Ca2NbO3N in Cmcm / ML-HSE06 / R (below Eg): 0.137
BaAl2Te2S2 in Cccm / ML-r2SCAN and r2SCAN+rVV10 / R (below Eg): 0.148